Learned estimates of DFT results for materials that may not exist.

When tetragonal Ca$_{2}$Zn$_{4}$Sn$_{3}$Ge in P$\bar{4}$m2, #115 is calculated with ML-r2SCAN meta-GGA, the Drude plasma energy ħΩ_p is 4.96 eV.